Estimates for ideal, clean interfaces

B2 TbZn(110)/face-centered cubic Pb(100) was studied in estimated r2SCAN+rVV10, where its work of separation W_sep equals 1.6 J/m².
tetragonal TaO2(100)/hexagonal CuAlO2(11-20) was studied in estimated r2SCAN+rVV10 (remark: this method failed a lab check: work of separation), where its work of separation W_sep equals 1.49 J/m².
P63/mmc Ti3AlC2(0001) on Fm-3m LaMg3(100) was studied in estimated r2SCAN+rVV10, where its work of separation W_sep equals 2.27 J/m².
tetragonal Nb3B2(100)/hexagonal CdS(10-10) was studied in estimated r2SCAN+rVV10 (remark: this method failed a lab check: work of separation), where its work of separation W_sep equals 2.17 J/m².